Estimated by a model fitted to DFT

## Mo5Si3 (101) covered by NbSb2 (10-1)
estimated r²SCAN+rVV10 results
work of separation per unit area: 2.33 J/m^2

## Re (0001) bonded to HfO2 (100) (polar orthorhombic hafnia structure)
estimated r²SCAN+rVV10 results
remark: this method failed a lab check: a work of adhesion's change between two substrates
interface separation energy: 1.67 J/m^2

## RuSb2 (110) covered by KTaO3 (110)
estimated r²SCAN+rVV10 results
work of separation per unit area: 0.63 J/m^2

## As2Te3 (001) covered by Au (110)
estimated r²SCAN+rVV10 results
remark: this method failed a lab check: work of separation
work of separation per unit area: 1.06 J/m^2

## TiSi (001) covered by Hf3Si2 (110)
estimated r²SCAN+rVV10 results
work of separation per unit area: 3.73 J/m^2

## Fe2B (001) covered by NiAs (10-10)
estimated r²SCAN+rVV10 results
work of separation per unit area: 2.89 J/m^2

## NdAlO3 (10-14) covered by Lu2WO6 (101)
estimated r²SCAN+rVV10 results
work of separation per unit area: 2.37 J/m^2

## Pm-3m ScPt3(111) on P-62m Pd2Si(11-21)
estimated r²SCAN+rVV10 results
work of separation per unit area: 3.51 J/m^2

## Ta3N5 (001) covered by YOF (0001)
estimated r²SCAN+rVV10 results
work of separation per unit area: 0.89 J/m^2

## Pnma TiSi(001) on P63/mmc GaS(0001)
estimated r²SCAN+rVV10 results
remark: this method failed a lab check: work of separation
work of separation per unit area: 0.76 J/m^2

## ZnGeP2 (110) covered by Te (10-10)
estimated r²SCAN+rVV10 results
work of separation per unit area: 0.55 J/m^2

## TmTl (110) covered by Mg (10-10)
estimated r²SCAN+rVV10 results
work of separation per unit area: 1.57 J/m^2